According to an ML model of a dielectric-dependent hybrid + SOC, the β-AlGaO3/β-Al1.5In0.25Ga0.25O3 interface, coherently strained to (010)-oriented β-Al0.25Ga1.75O3 (remark: this method failed a lab check) has a valence band offset E_v(first layer) − E_v(second layer) of 0.19 eV. At the ML-r2SCAN with HSE06's shift level, amorphous Nb67N33 oxide (remark: a learned potential made the glass; this method failed a lab check) shows an estimated band gap energy by the Tauc method of 3.90 eV. According to ML-r2SCAN+rVV10, a bilayer of YAsS4 (remark: this method failed a lab check) has a W_sep of 0.228 J m-2. According to ML-r2SCAN with HSE06 band edges, a missing F atom in aluminum gallium bismuth fluoride Al5Ga3Bi2F30 (space group P-1) (remark: further charges may be stable) has a (+/0) donor level above the valence band of 5.48 eV. According to ML-r2SCAN+rVV10, the (211) surface of BaAgMgAlTe4 (space group I-4) has an E_surf of 0.48 J m-2. According to ML-r²SCAN, the (001) surface plane of calcium strontium platinum oxide CaSrPt2O6 (space group P4/mmm) has an E_surf of 1.27 J m-2. At the ML-HSE06 + SOC level, the In0.25Ga0.75As0.4375P0.5625/Ga0.3125Al0.6875As interface, coherently strained to (001)-oriented GaAs (remark: this method failed a lab check) shows a conduction band offset E_c(second layer) − E_c(first layer) of 0.19 eV. At the ML-r²SCAN level, the manganese vanadium zinc nitride Mn3V5ZnN7 (space group Pm-3m) shows a shear modulus μ of 141 GPa. According to ML-r²SCAN, ZnBe2Si3O9 (space group Pmn21) has an average linear thermal expansivity at T = 300 K of 2.9 ×10⁻⁶ K⁻¹. According to ML-r²SCAN, the titanium zinc telluride Ti6ZnTe2 (space group P-62m) has a bulk modulus of 116 GPa. At the ML-r2SCAN on a learned potential's paths level, O_i diffusion in yttrium scandium zinc oxide YSc2ZnO (space group P4/mmm) (path: the easiest) shows a migration barrier of 1.43 eV. According to ML-r²SCAN, Zn3As2 (space group R-3) (at 300 K) has an isotopically pure lattice thermal conductivity of 1.13 W m-1 K-1. According to ML-r²SCAN, the (131) surface plane of rubidium vanadium sulfide Rb2VS3 (space group Cmcm) has an E_surf of 0.26 J m-2. According to ML-r2SCAN+rVV10, SrH5N5O6PbS (space group P-1) has an estimated energy gap of 3.66 eV. At the ML-HSE level, Bi2Sc6B2C7 (space group P63mc) shows an estimated energy gap of 0.00 eV. According to ML-RPBE, the (011) surface plane of barium lanthanum aluminum oxide BaLaAlO4 (space group P212121) has a H adsorption energy (RPBE) of 0.20 eV.